Surrogate-model predictions

Crystal; Method; Remark; Result
RbSmO2 (10-14) (R-3m) deposited on Ba2ZnBi2 (110) (Ibam); ML-estimated r2SCAN+rVV10; -; ideal work of separation (W_sep) 0.56 J/m^2
Mg (0001)/K-terminated cubic perovskite-structured KMgF3 (001); ML-estimated r2SCAN+rVV10; this method failed a lab check: a work of adhesion's change between two substrates; separation work 0.24 J/m^2
LaZn5 (10-10) (P6/mmm) deposited on Ba2SnO4 (001) (I4/mmm); ML-estimated r2SCAN+rVV10; this method failed a lab check: work of separation; ideal work of separation (W_sep) 1.16 J/m^2
Cr3Si (110) (Pm-3n) deposited on Sn (100) (I4_1/amd); ML-estimated r2SCAN+rVV10; -; ideal work of separation (W_sep) 3.28 J/m^2
ScRh3 (100) (Pm-3m) deposited on PtS (101) (P4_2/mmc); ML-estimated r2SCAN+rVV10; this method failed a lab check: work of separation; ideal work of separation (W_sep) 2.87 J/m^2
Ga (010)/rutile-structured OsO2 (110); ML-estimated r2SCAN+rVV10; this method has passed no lab check, and failed one on pairs that react; separation work 2.39 J/m^2
Sb2Se3 (101) (Pnma) deposited on Tb2O2Te (103) (I4/mmm); ML-estimated r2SCAN+rVV10; -; ideal work of separation (W_sep) 0.52 J/m^2
HfB2 (10-11) (P6/mmm) deposited on Zr3Al3C5 (0001) (P6_3/mmc); ML-estimated r2SCAN+rVV10; -; ideal work of separation (W_sep) 2.93 J/m^2
Ti (0001) (P6_3/mmc) deposited on BaAg5 (0001) (P6/mmm); ML-estimated r2SCAN+rVV10; -; ideal work of separation (W_sep) 3.07 J/m^2
Nb (110)/anti-CdI2-structured Nb2C (0001); ML-estimated r2SCAN+rVV10; this method has passed no lab check, and failed one on pairs that react; separation work 5.07 J/m^2
BaPd (111) (Cmcm) deposited on GaS (0001) (P6_3/mmc); ML-estimated r2SCAN+rVV10; this method failed a lab check: work of separation; ideal work of separation (W_sep) 0.62 J/m^2
Ir (100) (Fm-3m) deposited on LaZn (111) (Pm-3m); ML-estimated r2SCAN+rVV10; -; ideal work of separation (W_sep) 4.25 J/m^2